CuIn2PS2 (I-4m2), H in an interstitial position (H_i), in the growth environment that most promotes this defect by ML-r2SCAN with HSE06 band edges (remark: further charges may be stable) -> formation energy with Fermi level at valence band top (charge 0) 1.69 eV
SiGa4Se8 (F-43m), Se self-interstitial (Se_i), in the growth environment that most promotes this defect by ML-r2SCAN+rVV10 with HSE06 band edges (remark: further charges may be stable) -> formation energy with Fermi level at valence band top (charge 0) 1.80 eV
CaMgSbF (P4/nmm), missing F atom (v_F), in the growth environment that most promotes this defect by ML-r2SCAN with HSE06 band edges (remark: further charges may be stable) -> formation energy with Fermi level at valence band top (charge 0) 0.97 eV
InSbS4 (I-4), antisite Sb on the In sublattice (Sb_In), in the growth environment that most promotes this defect by ML-r2SCAN+rVV10 with HSE06 band edges (remark: further charges may be stable) -> formation energy with Fermi level at valence band top (charge 0) 0.67 eV